# Predictions of a model fitted to DFT for materials that may not exist (not simulated directly)

crystal  method  remark  E$_{c}$ − E$_{F}$ at the interface [eV]
film of cubic HfN(100) on monoclinic ZnSiO$_{3}$(100)  ML-r2SCAN+rVV10 with HSE06 band edges  this method failed a lab check  0.5
Pnma IrSi(010) on P-3m1 CaMg2As2(0001)  ML-r2SCAN+rVV10 with HSE06 band edges  this method failed a lab check  0.8
film of hexagonal MoC(10$\bar{1}$0) on cubic Li$_{2}$AgSb(100)  ML-r2SCAN+rVV10 with HSE06 band edges  this method failed a lab check  0.9
film of hexagonal Re(10$\bar{1}$0) on tetragonal ZnF$_{2}$(110), lattice match 3  ML-r2SCAN+rVV10 with HSE06 band edges  this method failed a lab check  1.6
film of cubic ZrRh$_{3}$(100) on tetragonal Ag$_{2}$BaGeS$_{4}$(100)  ML-r2SCAN+rVV10 with HSE06 band edges  this method failed a lab check  1.1
film of face-centered cubic Pt(100) on tetragonal BaCu$_{2}$O$_{2}$(112)  ML-r2SCAN+rVV10 with HSE06 band edges  this method failed a lab check  1.5
film of cubic LaPd$_{3}$(111) on cubic CdSe(110)  ML-r2SCAN+rVV10 with HSE06 band edges  this method failed a lab check  -0.1
Fm-3m Al(111) on P3121 BaZnO2(0001), fit 2  ML-r2SCAN+rVV10 with HSE06 band edges  this method failed a lab check  0.6